Properties predicted by machine learning for materials that may not exist (not first-principles results):

- orthorhombic BaTi$_{5}$In$_{5}$Rh$_{2}$ intermetallic (space group Fmm2): ML-r2SCAN position of the reflectivity dip 459 nm
- In2TeSe (space group I41/amd): ML-r²SCAN+rVV10 position of the reflectivity dip 690 nm
- tetragonal La$_{2}$Ni$_{2}$Zn intermetallic (space group P4/mbm): ML-r2SCAN position of the reflectivity dip 537 nm
- tetragonal lanthanum gold nitride (La$_{4}$Au$_{2}$N) (space group I4/mmm): ML-r2SCAN position of the reflectivity dip 524 nm
- tetragonal La$_{2}$AgZn$_{3}$Al$_{4}$ intermetallic (space group P$\bar{4}$m2): ML-r2SCAN position of the reflectivity dip 567 nm
- rhombohedral Y$_{8}$ZnAs$_{4}$S$_{3}$ (space group R$\bar{3}$m): ML-r2SCAN position of the reflectivity dip 555 nm
- Sc4GaFe2Co2B6 (space group R-3m): ML-r2SCAN position of the reflectivity dip 502 nm
- tetragonal Ni$_{4}$MgIn$_{3}$ intermetallic (space group P4/mmm): ML-r2SCAN position of the reflectivity dip 481 nm
- monoclinic palladium gallium arsenide (Pd$_{2}$GaAs) (space group Cm): ML-r2SCAN position of the reflectivity dip 574 nm
- orthorhombic strontium gold antimonide (SrAu$_{5}$Sb$_{2}$) (space group Immm): ML-r2SCAN position of the reflectivity dip 598 nm
- tetragonal praseodymium scandium tin carbide (Pr$_{2}$Sc$_{2}$Sn$_{2}$C) (space group I4/mmm): ML-r2SCAN position of the reflectivity dip 468 nm
- monoclinic Zr$_{2}$NbRu intermetallic (space group Cm): ML-r2SCAN position of the reflectivity dip 455 nm
- monoclinic Ce$_{6}$P$_{2}$TeSe$_{3}$ (space group C2/m): ML-r²SCAN+rVV10 position of the reflectivity dip 650 nm
- tetragonal SrAu$_{4}$ intermetallic (space group I4/mmm): ML-r2SCAN position of the reflectivity dip 617 nm
- monoclinic Y$_{6}$Sb$_{2}$Te$_{3}$Se (space group C2/m): ML-r²SCAN+rVV10 position of the reflectivity dip 645 nm
- rhombohedral SrCaPt$_{2}$Cu intermetallic (space group R$\bar{3}$m): ML-r2SCAN position of the reflectivity dip 513 nm
- orthorhombic LaZr$_{5}$Al$_{2}$ intermetallic (space group Pbam): ML-r2SCAN position of the reflectivity dip 519 nm
- Hg7Tl5 (space group C2/m): ML-r²SCAN+rVV10 position of the reflectivity dip 548 nm
- hexagonal Ba$_{7}$SrZn$_{7}$GeO$_{8}$ (space group P$\bar{6}$m2): ML-r2SCAN position of the reflectivity dip 471 nm
- monoclinic Ba$_{3}$Ag$_{3}$Sb$_{2}$Te$_{8}$ (space group C2/m): ML-r²SCAN+rVV10 position of the reflectivity dip 544 nm
- monoclinic Sr$_{2}$ZnGa$_{2}$ intermetallic (space group C2/m): ML-r2SCAN position of the reflectivity dip 467 nm
- tetragonal Rh$_{3}$PtIn$_{4}$ intermetallic (space group I4/mmm): ML-r2SCAN position of the reflectivity dip 498 nm
- monoclinic Fe$_{6}$P$_{2}$NS$_{3}$ (space group C2/m): ML-r2SCAN position of the reflectivity dip 500 nm
- In32GeBi30Te (space group P4mm): ML-r²SCAN+rVV10 position of the reflectivity dip 549 nm